Compound	Space group	Theory	Reflection dip wavelength λ_dip [nm]
Y4ScAg5	P4/mmm	ML-DFT (r2SCAN)	452
BiNaO2	P4/mmm	ML-DFT (r2SCAN)	513
Au₄Ti	I4/mmm, No. 139	ML-DFT (r2SCAN)	496
HfB3N	P-4b2	ML-DFT (r2SCAN)	450
Fe₄Nb₃Cr	I4/mmm, No. 139	ML-DFT (r2SCAN)	483
AuIr₅Sc₆	Immm, No. 71	ML-DFT (r2SCAN)	414
Pt₁₆Sn₂₈InMg₇La₅	P4mm, No. 99	ML-DFT (r2SCAN)	544
PtReFe₂	I4/mmm, No. 139	ML-DFT (r2SCAN)	525
Y₂SbS	R3̄m, No. 166	ML-r2SCAN+rVV10	651
Zr2S	P-3m1	ML-DFT (r2SCAN)	468
Y4Nb4Te2S9	P-3m1	ML-r2SCAN+rVV10	528
SrY₃Al₄P₄Ru₈	I4mm, No. 107	ML-DFT (r2SCAN)	536
InSc₆P₂	Cmc2₁, No. 36	ML-DFT (r2SCAN)	461
Ni₂Y₃Ge₄	C2/m, No. 12	ML-DFT (r2SCAN)	461
Ir₅Nb	Cmmm, No. 65	ML-DFT (r2SCAN)	554
Mg₇Sr₂Si	P4̄m2, No. 115	ML-DFT (r2SCAN)	518
Ga₂Ti₂₀Hf₁₀Ge	R3̄, No. 148	ML-DFT (r2SCAN)	516
Mo₃O₈	Cmmm, No. 65	ML-r2SCAN+U	531
CuMg₂	Pnma, No. 62	ML-DFT (r2SCAN)	607
Zn₅Ni₂Ru	I4/mmm, No. 139	ML-DFT (r2SCAN)	430
Ga₈NiZr₂	P4/mmm, No. 123	ML-DFT (r2SCAN)	549
CuFe₂Si	F4̄3m, No. 216	ML-DFT (r2SCAN)	455
ordered ScHf₀.₂₅Ti₀.₇₅N₂	R3̄m, No. 166	ML-DFT (r2SCAN)	549
Co₃IrSr₂	Fmmm, No. 69	ML-DFT (r2SCAN)	560